Formula, Symmetry, Case, Theory, Remark, Result
SrMg2O3, Immm, -, ML-r2SCAN, -, ε∞ 3.26
SrIn, Pnma, (301) surface, ML-r2SCAN, -, surface energy γ 0.62 J m-2
MgGa2Ge2, I4mm, -, ML-r2SCAN, -, shear modulus of elasticity 16.3 GPa
melt-quenched amorphous Zr0.61Hf0.31Al0.08O1.96, -, -, ML-r2SCAN+rVV10, a learned potential made the glass, material density 6.63 g/cc
GaAs1−xSbx (x = 0.5)/InxAl1−xAs (x = 0.8125) heterojunction on a (001) AlAs0.375Sb0.625 substrate, -, -, ML-HSE06 + SOC, this method failed a lab check, ΔEc (In0.8125Al0.1875As relative to GaAs0.5Sb0.5) -0.29 eV
hexagonal CaTbPd2P2 (calcium terbium palladium phosphide), P6_3/mmc, (11-28) slab, ML-r2SCAN, -, surface energy γ 1.19 J m-2
Ba6Ni7Sn4Pd7, I4/mmm, -, ML-r2SCAN, -, bulk modulus 52 GPa
"melt-quenched amorphous YZrSiOxNy (Y:Zr:Si = 72:22:6, O:N = 68:32)", -, -, ML-r2SCAN, a learned potential made the glass, low-frequency dielectric constant 21.2
tetragonal ReAlGe (rhenium aluminum germanide), P4/nmm, "Re vacancy diffusion, path: the easiest", ML-r2SCAN on a learned potential's paths, -, diffusion energy barrier 3.53 eV
triclinic TiSnSi (titanium tin silicide), P-1, "one tin and one titanium atom with their lattice sites swapped, charge: 0", ML-r2SCAN, -, ΔE for site exchange of a nearby atom pair 2.50 eV
Ag alloyed with Bi (T = 700 K), -, -, ML-r2SCAN, -, segregation free energy at grain boundaries (ΔF_seg) -0.32 eV
orthorhombic Pt2Si (platinum silicide), Pnnm, (120) slab, ML-r2SCAN, -, electron work function 5.22 eV
(10-10) rhombohedral W6Sn3TiZr2N18 surface, R3m, -, ML-RPBE, -, energy of oxygen adsorption with the revised Perdew–Burke–Ernzerhof (RPBE) functional -0.13 eV
hexagonal MoS2(0001)/monoclinic Ga4GeO8(20-1) interface, -, -, ML-r2SCAN+rVV10, this method failed a lab check, work per unit area to separate the interface into two free surfaces 0.23 J m-2
face-centered cubic Pd, -, dilute Ge impurity, ML-r2SCAN, -, E_sol relative to the pure solute element -1.45 eV
Na(110) coating on MnP-structured PdSi(011), -, -, ML-r2SCAN+rVV10, this method failed a lab check, reversible work per unit area to separate the interface into two free surfaces 1.54 J m-2
trigonal Ti2Os3Ge (titanium osmium germanide), P-3m1, "one germanium and one osmium atom with their lattice sites swapped, charge: 0", ML-r2SCAN, -, ΔE for site exchange of a nearby atom pair 2.30 eV
NaLa(CO3)2, C2/c, -, ML-r2SCAN, -, effective mass (holes) 3.5 m_e
YH2/4H-SiC(0001), -, -, ML-r2SCAN with HSE06 band edges, this method failed a lab check, electron injection barrier 0.93 eV
melt-quenched amorphous Si0.75Li0.19Al0.06O1.685, -, -, ML-r2SCAN, a learned potential made the glass, low-frequency dielectric constant 4.79
"melt-quenched amorphous SiHfOxNy (Si:Hf = 89:11, O:N = 89:11)", -, -, ML-r2SCAN+rVV10, a learned potential made the glass, formation energy per atom (E_form) -2.78 eV atom⁻¹
TiAl(101) coating on fluorite-structured CdF2(111), -, -, ML-r2SCAN+rVV10 with HSE06 band edges, -, electron injection barrier 0.10 eV
bcc Nb, -, dilute Al impurity, ML-r2SCAN, -, E_sol relative to the pure solute element -0.75 eV
4H-SiC channel with an a-Si0.7B0.3O1.85 dielectric, -, -, ML-r2SCAN with hybrid band edges, a learned potential made the glass; this method failed a lab check, ΔEc (barrier for electrons) 3.39 eV